Rough figures, taken from calculations and perturbed at random

approximate HSE06 gives a pair made of an interstitial F atom and N substituting for O (Fᵢ–N_O) in monoclinic zirconia (remark: N_O–F_i(+3) can rearrange into a lower defect; the host may rearrange around N_O–F_i(+3); N_O–F_i(0) can rearrange into a lower defect; N_O–F_i can rearrange into a lower defect) a (0/+3) transition level above the valence band of 2.26 eV.

approximate r2SCAN gives Si migration by the vacancy mechanism in ZrN in Fm-3m (rock-salt, on Zr's site, paired with a vacancy of Zr) (remark: The lowest form has the vacancy as far from the guest as the definition allows, so they may repel, and be kept together only by the definition) an energy barrier for three-dimensional migration of 2.79 eV.

approximate HSE06 gives a pair made of Li substituting for Ga and As substituting for N (Li_Ga–As_N) in gallium nitride (remark: As_N–Li_Ga can rearrange into a lower defect) a (-1/0) acceptor level above the valence band of 1.18 eV.

approximate HSE06 predicts that Zr on Al's site next to Zr on Al's site in α-Al2O3 in R-3c has a (0/+1) donor level below the conduction band of 2.52 eV.

approximate HSE06 gives Mg on Si's site next to interstitial F in 4H-SiC in P63mc a (-3/-1) transition level above the valence band of 2.39 eV.

approximate HSE06 predicts that Al on Zr's site next to Y on Hf's site in HfZrO4 in Pc (an ordered alloy) has an association energy (positive if bound) for neutral defects of 1.4 eV.

approximate HSE06 gives a pair made of an interstitial H atom and an interstitial F atom (Hᵢ–Fᵢ) in monoclinic hafnium oxide (remark: F_i–H_i can rearrange into a lower defect; F_i can rearrange into a lower defect) an association energy (positive if bound) for (Fᵢ-Hᵢ)′′ formed from Fᵢ′ + Hᵢ′ of -0.02 eV.

approximate r2SCAN gives interstitial Br diffusion in gallium arsenide (q = +1) an energy barrier for three-dimensional migration of 1.22 eV.